Machine-learning estimates, not calculations

compound & functional & remark & work of separation [J/m²] \\
\hline
film of trigonal HfTe2(0001) on orthorhombic NiSi(001) & ML-estimated r2SCAN+rVV10 & - & 0.69 \\
film of hexagonal Zr5Al3C(10-10) on hexagonal NbN(10-12) & ML-estimated r2SCAN+rVV10 & - & 3.74 \\
Ti(0001) on N-ended TaN(10−12) (tungsten carbide structure) & ML-estimated r2SCAN+rVV10 & this method has passed no lab check, and failed one on pairs that react & 4.83 \\
film of orthorhombic Mo2C(010) on rhombohedral Al2O3(01-12) & ML-estimated r2SCAN+rVV10 & this method failed a lab check: work of separation & 2.64 \\
Im-3m Na(100) on I4/mmm BaO2(001) & ML-estimated r2SCAN+rVV10 & this method failed a lab check: work of separation & 0.52 \\
film of face-centered cubic Pd(111) on rhombohedral Bi2Te2Se(0001) & ML-estimated r2SCAN+rVV10 & this method failed a lab check: work of separation & 1.57 \\
film of bct In(110) on hexagonal C(0001) & ML-estimated r2SCAN+rVV10 & - & 0.3 \\
film of orthorhombic Ag3Sn(100) on cubic LaNi2(111) & ML-estimated r2SCAN+rVV10 & - & 2 \\
film of hexagonal ScB2(11-20) on hexagonal MoC(10-10) & ML-estimated r2SCAN+rVV10 & - & 4.52 \\
film of trigonal MgBe2N2(0001) on rhombohedral Ga2O3(0001) & ML-estimated r2SCAN+rVV10 & - & 2.53 \\
F-43m NiMnSb(100) on I-42d MgGeP2(001) & ML-estimated r2SCAN+rVV10 & this method failed a lab check: work of separation & 2.72 \\
film of orthorhombic YGe3(010) on cubic KMgF3(100) & ML-estimated r2SCAN+rVV10 & this method failed a lab check: work of separation & 1.06 \\
film of cubic LaS(100) on orthorhombic OsAs2(101) & ML-estimated r2SCAN+rVV10 & this method failed a lab check: work of separation & 1.86 \\
Pbcn V2C(111) on Fm-3m Cu(111) & ML-estimated r2SCAN+rVV10 & - & 3.32 \\
film of L12 Ni3Si(110) on rhombohedral Tl2O(0001) & ML-estimated r2SCAN+rVV10 & this method failed a lab check: work of separation & 1.69 \\
film of γ-Ni(100) on cubic SrSe(100) & ML-estimated r2SCAN+rVV10 & this method failed a lab check: work of separation & 1.28 \\
TiAl(101)/BeAl2O4(100) (olivine structure) interface & ML-estimated r2SCAN+rVV10 & this method failed a lab check: a work of adhesion's change between two substrates & 1.86 \\
film of monoclinic Pt6Si5(001) on hexagonal close-packed Lu(10-11) & ML-estimated r2SCAN+rVV10 & - & 4.51 \\
P63/mmc Mo2GaC(0001) on Fm-3m NbC(100) & ML-estimated r2SCAN+rVV10 & - & 3.94 \\
R-3m PdCoO2(01-15) on Fm-3m Mg2Sn(111) & ML-estimated r2SCAN+rVV10 & this method failed a lab check: work of separation & 2.6 \\
Sc(0001) on KBr(001) (rock salt structure) & ML-estimated r2SCAN+rVV10 & this method failed a lab check: a work of adhesion's change between two substrates & 0.53 \\
La(001)/ZrSi(210) (FeB structure) interface & ML-estimated r2SCAN+rVV10 & this method has passed no lab check, and failed one on pairs that react & 2.27 \\
Im-3m Na(100) on R-3m B13C2(0001) & ML-estimated r2SCAN+rVV10 & - & 1.64 \\
film of face-centered cubic Al(100) on hexagonal SrPd5(10-10) & ML-estimated r2SCAN+rVV10 & - & 4.09 \\
film of trigonal BaMg2Sb2(10-11) on monoclinic As2Te3(001) & ML-estimated r2SCAN+rVV10 & - & 0.46 \\
film of hexagonal close-packed Lu(0001) on tetragonal MnAl(001) & ML-estimated r2SCAN+rVV10 & - & 3.29 \\
film of B3 AlSb(110) on zircon-type CaCrO4(100) & ML-estimated r2SCAN+rVV10 & - & 0.94 \\
film of β-DyH2(111) on hexagonal SrCuAs(0001) & ML-estimated r2SCAN+rVV10 & this method failed a lab check: work of separation & 0.77 \\
film of fcc Cu(111) on cubic MnO(100) & ML-estimated r2SCAN+rVV10 & this method failed a lab check: work of separation & 1.31 \\
film of trigonal CaZn2P2(0001) on tetragonal PtS(100) & ML-estimated r2SCAN+rVV10 & - & 1.45 \\
film of hexagonal Ru(10-10) on tetragonal Fe2B(001) & ML-estimated r2SCAN+rVV10 & - & 5.07 \\
Re(0001) on ReO3(110) (rhenium trioxide structure) & ML-estimated r2SCAN+rVV10 & this method has passed no lab check, and failed one on pairs that react & 1.56 \\